Source of all values: a machine-learned model estimating the named method's output, not calculations or measurements. Some random noise has been added.

The entry for Re occupying one Ge site immediately neighbouring H occupying one Ge site in Ge records the estimated HSE06 pair stabilization energy (energy saved by combining two neutral defects into a neutral complex) as 1.60 eV.
For the work of adhesion (energy per area to part the interface into relaxed surfaces, leaving the impurity where the energy is lower) of the interface between Sn(100) and rock salt-type SrO(110) containing a sheet density of 1.3e15 O atoms per cm² (remark: this method failed a lab check: a work of adhesion's change between two substrates), estimated r2SCAN+rVV10 yields 0.83 J/m².
For the interstitial-to-cluster binding energy for an interstitial Pd atom trapped by a monovacancy with three Be substituted in its first shell in Si (Fd-3m) (remark: all defects neutral), the estimated HSE06 value is 2.86 eV.
This section concerns N-ended TaN(11-21) (ε-TaN structure) coated with NiAl(110), with O impurities at 1.4e15 cm⁻² at the boundary (remark: this method has passed no lab check, and failed one on pairs that react), whose work of separation after relaxation in estimated r2SCAN+rVV10 is about 2.82 J/m2.
Evaluating the incremental interstitial binding energy for an interstitial Pd atom bound to the B2V complex in Ge (remark: all defects neutral) with estimated HSE06 gives 3.62 eV.
For interstitial Zr next to Sb at a site normally held by C in diamond, the neutral-pair binding energy expected from estimated HSE06 is about 1.5 eV.
Our estimated HSE06 estimate of the neutral-state binding energy for the nearest-neighbour configuration of the Na-on-Ge substitution and Mg at a site normally held by Si in SiGe (F-43m) is 2.1 eV.
The estimated HSE06 result for the total complex binding energy (summed formation energies of the neutral constituents minus that of the neutral cluster) of the vacancy-centred BiSe2V cluster in Si is about 7.0 eV.
With the estimated r2SCAN functional, the energy of segregation (dopant at the optimal interface site minus dopant in the semiconductor) for Sn on the Si sublattice at an interface site in the NbNi3/Si(001) stack (remark: an idealized interface) works out to -0.2 eV.
The estimated HSE06 binding energy for a pair of adjacent defects in Si (Fd-3m) comprising the Zn interstitial and the Ta-on-Si substitution (remark: all defects neutral) is about 1.1 eV.
